Estimates, from a fitted model

# ML-estimated bandgap [electronvolts]; ML-estimated bulk modulus [GPa]
CsPb0.6Pt0.4I3 is 1.47, 13.1
Na4Mn(GeSe3)2 is 2.07, 28.7
CsSnI2.42Cl0.58 (Pm-3m) is 1.53, 16.5
GaPbCu2Se4 is 1.17, 53
Li9V3InAgS14 is 1.92, 32.1
Er2Mg9Te6S6 is 2.36, 47.5
Ba2ScGaO5 is 4.64, 107
Ba0.61Sr1.39ZnWS6 is 2.21, 40.8
Sr1.9Ca0.1NiWO6 is 3.16, 153
Bi0.8Dy0.2VO4 is 2.66, 83
K4Te9Si3 is 1.58, 14.6
NaCu2P5 is 1.16, 64
Gd2GeO5 is 5.49, 102
Sr6GaAs5 is 1.18, 43.6
AlAs0.95Bi0.05 is 1.94, 74
NaNb2AsS10 is 1.75, 24.1
Ca2ZnP2 is 1.85, 59
La0.25Tm0.75AgS2 is 2.30, 65
LiFeO1.8Se0.2 is 1.75, 100
BaHfSe0.6S2.4 is 1.84, 70
Ba0.95Cd0.05Sc2S4 is 2.31, 71
Ba2Sn(PSe3)2 is 1.85, 28.7
NaZnSn2PS6 is 2.38, 26.6
La3Tb4B3Se3O24 is 4.81, 121
P0.9As0.1 is 0.39, 27.4
K0.75Rb0.25NbWO6 is 3.44, 82
Cu1.95Ag0.05WSe4 is 1.68, 24.7
MgAlBiS4 is 1.98, 41.5
Na2Si2Se5 is 2.93, 19.6
Sr4Mg0.9Zn0.1C4N8F2 is 4.65, 70
In0.062Ga0.938Sb0.96As0.04 is 0.64, 56
Nb0.9Ta0.1AsO5 is 3.76, 54